Rough figures, taken from calculations and perturbed at random

| crystal | space group | system | functional | remark | result |
|---|---|---|---|---|---|
| InGaZnO4 | P2/m | Si at a Ga site paired with a vacancy on the O site, an ordered alloy | approximate HSE06 | - | binding energy, neutral complex from neutral partners 0.24 eV |
| diamond-cubic Ge | Fd-3m | Bi on Ge's site next to interstitial F | approximate HSE06 | - | binding energy at E_F = the valence band's top 0.48 eV |
| wurtzite AlN | - | Li_Al substitution paired with a Zn_Al substitution | approximate HSE06 | - | fixed-charge binding energy (q = +1) -0.17 eV |
| zinc-blende GaAs | - | O on the As site paired with a H interstitial | approximate HSE06 | - | binding energy for all-neutral constituents 2.6 eV |
| 4H-SiC | P63mc | sulfur atom occupying a carbon site beside sulfur on the carbon site | approximate HSE06 | S_C–S_C(+4) may not be converged | Fermi-level-dependent binding energy at the valence band's top -1.77 eV |
| beta-Si3N4 | - | nearest-neighbour configuration of P on the Si sublattice and P on the Si sublattice | approximate HSE06 | - | charge-conserving binding energy for P_Si(-1) + P_Si(-1) → P_Si–P_Si(-2) 0.14 eV |
| α-GaN | - | Cd at a site normally held by Ga immediately neighbouring interstitial F | approximate HSE06 | Cd_Ga–F_i(+1) can rearrange into a lower defect; Cd_Ga–F_i can rearrange into a lower defect; F_i can rearrange into a lower defect | charge-conserving binding energy for Cd_Ga(0) + F_i(+1) → Cd_Ga–F_i(+1) 0.11 eV |
| rutile GeO2 | - | empty O lattice site adjacent to Sb substituting for Ge | approximate HSE06 | - | charge-conserving binding energy for Sb_Ge(+1) + v_O(0) → Sb_Ge–v_O(+1) 1.55 eV |
| fluorite CaF2 | - | Y on Ca's site next to interstitial H | approximate HSE06 | - | association energy for Y_Ca(+1) + H_i(-1) → Y_Ca–H_i(0) 0.79 eV |
| monoclinic HfO2 | - | nearest-neighbor pair of a Zr_Hf substitution and Lu replacing a Hf atom | approximate HSE06 | - | association energy for Lu_Hf(0) + Zr_Hf(0) → Lu_Hf–Zr_Hf(0) -0.51 eV |
| zinc-blende BN | - | complex of beryllium in place of one boron atom and a C_N substitution | approximate HSE06 | - | complex binding energy for total charge 0 1.81 eV |
| bixbyite In2O3 | Ia-3 | nearest-neighbor pair of a missing O atom and Si at an In site | approximate HSE06 | - | stabilization energy of the pair in Si_In(+1) + v_O(+2) → Si_In–v_O(+3) 0.55 eV |